Formula & Theory & Remark & Result \\
\hline
In0.3125Ga0.6875As0.75Sb0.25/In0.625Al0.375As on InP(001) & ML-HSE06 + SOC & this method failed a lab check & valence-band edge of In$_{0.3125}$Ga$_{0.6875}$As$_{0.75}$Sb$_{0.25}$ above that of In$_{0.625}$Al$_{0.375}$As 0.4 eV \\
In0.25Al0.75As/Al0.375Ga0.625P on GaAs(110) & ML-HSE06 + SOC & this method failed a lab check & valence-band edge of In$_{0.25}$Al$_{0.75}$As above that of Al$_{0.375}$Ga$_{0.625}$P 0.3 eV \\
interface of InPSb (12.5% Sb) with GaAsP (18.75% P), coherently strained to (110)-oriented InP & ML-HSE06 + SOC & this method failed a lab check & valence-band edge of InP$_{0.875}$Sb$_{0.125}$ above that of GaAs$_{0.8125}$P$_{0.1875}$ -0.2 eV \\
interface of GaSb with AlAsSb (75% Sb), coherently strained to (001)-oriented In$_{0.25}$Ga$_{0.75}$As & ML-HSE06 + SOC & this method failed a lab check & valence-band edge of GaSb above that of AlAs$_{0.25}$Sb$_{0.75}$ 0.7 eV \\
interface of InAsP (6.25% P) with In$_{0.75}$Ga$_{0.25}$As$_{0.3125}$P$_{0.6875}$, coherently strained to (110)-oriented InAs$_{0.9375}$P$_{0.0625}$ & ML-HSE06 + SOC & this method failed a lab check & valence-band edge of InAs$_{0.9375}$P$_{0.0625}$ above that of In$_{0.75}$Ga$_{0.25}$As$_{0.3125}$P$_{0.6875}$ 0.1 eV \\
interface of InAlAs (56.25% In) with Al$_{0.875}$Ga$_{0.125}$As$_{0.6875}$Sb$_{0.3125}$, coherently strained to (001)-oriented AlP$_{0.0625}$Sb$_{0.9375}$ & ML-HSE06 + SOC & this method failed a lab check & valence-band edge of In$_{0.5625}$Al$_{0.4375}$As above that of Al$_{0.875}$Ga$_{0.125}$As$_{0.6875}$Sb$_{0.3125}$ -0.2 eV \\
interface of In$_{0.75}$Al$_{0.25}$As$_{0.75}$Sb$_{0.25}$ with Al$_{0.5}$Ga$_{0.5}$As$_{0.375}$Sb$_{0.625}$, coherently strained to (110)-oriented InAs & ML-HSE06 + SOC & this method failed a lab check & valence-band edge of In$_{0.75}$Al$_{0.25}$As$_{0.75}$Sb$_{0.25}$ above that of Al$_{0.5}$Ga$_{0.5}$As$_{0.375}$Sb$_{0.625}$ -0.2 eV \\
interface of InAlP (87.5% In) with Al$_{0.875}$Ga$_{0.125}$As$_{0.625}$Sb$_{0.375}$, coherently strained to (001)-oriented GaAs & ML-HSE06 + SOC & this method failed a lab check & valence-band edge of In$_{0.875}$Al$_{0.125}$P above that of Al$_{0.875}$Ga$_{0.125}$As$_{0.625}$Sb$_{0.375}$ -0.6 eV \\